Approximate values from a learned model for real and hypothetical materials:

Calculations on ZnZrN2 (R-3m) with ML-DFT (r2SCAN) yield a total infrared intensity of 7929 km/mol.

With ML-r²SCAN+rVV10 and r²SCAN, we obtain for Ba2SeS (R-3m) a total infrared intensity of 1110 km/mol.

With ML-r²SCAN+rVV10 and r²SCAN, we obtain for P2O3 (No. 4) a total infrared intensity of 3396 km/mol.

Calculations on Ca2VSi4BiO14 (No. 63) with ML-r²SCAN+U and HSE06 yield a total infrared intensity of 18793 km/mol.

Calculations on SrAg2MnV2O8 (No. 147) with ML-r²SCAN+U and HSE06 yield a total infrared intensity of 10078 km/mol.

Calculations on ZnInGaSe4 (No. 82) with ML-r²SCAN+rVV10 and r²SCAN yield a total infrared intensity of 1267 km/mol.

With ML-DFT (r2SCAN), we obtain for Sr2BiInS5 (No. 36) a total infrared intensity of 4056 km/mol.

With ML-DFT (r2SCAN), we obtain for Li2CdSiTe4 (No. 31) a total infrared intensity of 1729 km/mol.